Properties predicted by machine learning for materials that may not exist (not calculations)

* Mo₂₀Sn₁₀As₂C₅N₃ in No. 157: ML-r2SCAN reflectance at 550 nm 51.2 %